Estimated by a model fitted to DFT

estimated HSE06 gives the 1NN complex of substitutional Sr on the Mo site with one N atom in an interstitial position in 2H-MoS2 (space group P63/mmc) a E_B (neutral) of 1.5 eV. ML-HSE06 predicts that the S_O-Sr_Hf pair in HfO2 (space group Pca21) has an energy lowering upon pairing, S_O(-2) + Sr_Hf(-2) → S_O–Sr_Hf(-4) of 0.17 eV. ML-estimated HSE06 predicts that substitutional Sr on the Hf sublattice beside In replacing a Hf atom in HfZrO4 (space group Pc) (an ordered alloy) has a pair binding energy at total charge +1 of 0.53 eV. ML-HSE06 gives one C atom in an interstitial position in the first coordination shell of the Li interstitial in diamond (C) a binding energy (positive if they attract) (C_i(-1) + Li_i(+1) → C_i–Li_i(0)) of 4.21 eV. ML-estimated HSE06 gives a complex of Fe on the In site and interstitial In in zinc-blende InP an equilibrium binding energy at the valence band's top of 1.16 eV. ML-estimated HSE06 predicts that the O monovacancy and Cd on the Si sublattice side by side in α-quartz SiO2 has an energy lowering upon pairing, Cd_Si(-2) + v_O(0) → Cd_Si–v_O(-2) of 1.24 eV. surrogate HSE06 predicts that carbon replacing a germanium atom next to an extra, interstitial iron atom in diamond-cubic Ge (space group Fd-3m) has a binding energy of the complex formed via C_Ge(0) + Fe_i(+1) → C_Ge–Fe_i(+1) of 0.1 eV. ML-HSE06 gives a nearest-neighbor pair of a V_Ga vacancy and a Si_Ga substitution in wurtzite GaN a binding energy evaluated at the conduction band's bottom of 1.57 eV. ML-estimated HSE06 gives the nearest-neighbour configuration of the Cd-on-Al substitution and a single K interstitial in wurtzite AlN an energy lowering upon pairing, Cd_Al(-1) + K_i(+1) → Cd_Al–K_i(0) of 0.76 eV. ML-predicted HSE06 gives interstitial N beside a Fe atom at an interstitial site in c-Si a binding energy (positive if they attract) (between neutral defects) of 1.46 eV. ML-estimated HSE06 gives W occupying one B site in the first coordination shell of one Ni atom in an interstitial position in cubic BN a binding energy, neutral complex from neutral partners of 2.06 eV. ML-predicted HSE06 predicts that magnesium replacing a gallium atom paired with substitutional zirconium on the gallium sublattice in zinc-blende GaP has an energy gain upon Mg_Ga(-1) + Zr_Ga(0) → Mg_Ga–Zr_Ga(-1) of 0.1 eV. ML-HSE06 gives a nearest-neighbor pair of S at an O site and Mn replacing a Ga atom in beta-Ga2O3 (space group C2/m) a binding energy (Fermi level at mid-gap) of 0.14 eV. surrogate HSE06 predicts that a complex of a Ga_O substitution and Si at a La site in hexagonal La2O3 has an energy released by the reaction Ga_O(-1) + Si_La(+1) → Ga_O–Si_La(0) of 1.85 eV. ML-HSE06 predicts that interstitial copper beside oxygen at a silicon site in 4H-SiC has a binding energy evaluated at the conduction band's bottom of 2.28 eV. surrogate HSE06 gives the nearest-neighbour pair of W occupying one Zr site and a single Be atom replacing Zr in monoclinic ZrO2 (space group P21/c) a binding energy of the pair in charge state -2 of 0.2 eV. ML-HSE06 predicts that the Hf_Al-Ni_i pair in θ-Al2O3 has a stabilization energy of the pair in Hf_Al(-1) + Ni_i(0) → Hf_Al–Ni_i(-1) of 0.95 eV. estimated HSE06 predicts that Al at an In site paired with a Mn atom at an interstitial site in CuAu-type InGaAs2 (an ordered alloy) has a binding energy of the 0 complex of 0.13 eV. surrogate HSE06 gives the Be_B-N_As pair in cubic BAs (space group F-43m) a binding energy when E_F lies at the valence band's top of 0.97 eV. surrogate HSE06 gives the Cu_Si-Ge_Hf complex in hafnon, HfSiO4 a fixed-charge binding energy (q = 0) of 0.74 eV. estimated HSE06 predicts that Se in place of one O atom paired with an extra, interstitial Cu atom in rutile TiO2 has a binding energy of the +4 complex of 0.03 eV. ML-HSE06 predicts that interstitial H next to an extra, interstitial Li atom in zinc-blende ZnTe has a reaction energy gain for H_i(-1) + Li_i(+1) → H_i–Li_i(0) of 0.69 eV. estimated HSE06 gives the nearest-neighbour pair of Cl occupying one O site and substitutional C on the Ce site in fluorite CeO2 a fixed-charge binding energy (q = -3) of 2.32 eV. ML-estimated HSE06 predicts that the N_As-Cl_i pair in zinc-blende GaAs (space group F-43m) has an energy lowering upon pairing, N_As(0) + Cl_i(0) → N_As–Cl_i(0) of 0.72 eV. estimated HSE06 predicts that a complex of Ti at a site normally held by In and the Ti-on-In substitution at nearest-neighbour separation in bixbyite In2O3 has a binding energy in the neutral charge state of -0.25 eV. estimated HSE06 gives B on Be's site next to P on O's site in wurtzite BeO (space group P63mc) a binding energy (positive if they attract) (between neutral defects) of 7 eV. estimated HSE06 predicts that Ni on Si's site next to a vacancy of O in sinoite (Si2N2O) has a complex binding energy with E_F at the valence band's top of 2.09 eV. ML-predicted HSE06 gives lithium in place of one zinc atom next to a Ti_Ga substitution in crystalline InGaZnO4, with Ga and Zn ordered in rows a complex binding energy with E_F at mid-gap of 0.5 eV. surrogate HSE06 gives interstitial Ni beside Be in place of one W atom in 2H-WSe2 (space group P63/mmc) a binding energy (positive if they attract) (Be_W(-3) + Ni_i(0) → Be_W–Ni_i(-3)) of 1.34 eV. surrogate HSE06 gives substitutional Ga on the Sn site directly beside one La atom in place of a host Sn atom in litharge-type SnO a fixed-charge binding energy for Ga_Sn(-1) + La_Sn(-1) → Ga_Sn–La_Sn(-2) of 0.03 eV. estimated HSE06 predicts that the Cu interstitial next to Be on the Zn sublattice in wurtzite ZnO (space group P63mc) has a binding energy of the pair in charge state +2 of 0.52 eV. ML-estimated HSE06 predicts that a complex of P substituting for Ge and Se at an O site in α-quartz GeO2 has a binding energy (positive if they attract) (Fermi level at the host's own trapped hole's level) of -1.37 eV.